Approximate values from a learned model for materials that may not exist (not first-principles results)

ML-r2SCAN+rVV10 gives melt-quenched amorphous In-Ge-La-As (34 at.% Ge, 8 at.% La and 6 at.% As, balance In) (remark: a learned potential made the glass) a formation energy of -0.1 eV/atom.
ML-r2SCAN and r2SCAN+rVV10 predicts that BaGa2ZrSe6 in P1 has a static dielectric constant of 16.